{"compound": "tetragonal GaAu4Mg5", "space_group": "P4/mmm", "method": "ML-r²SCAN", "daylight through a 10 nm film [%]": 24.7}
{"compound": "monoclinic PdRhAs4", "space_group": "P2/m", "method": "ML-r²SCAN", "elastic constant (C33) [GPa]": 254}